At the ML-r2SCAN+rVV10 level, the (010) surface of Ga3InS6 (Cmc21) shows an estimated electronic band gap of the surface of 1.87 eV.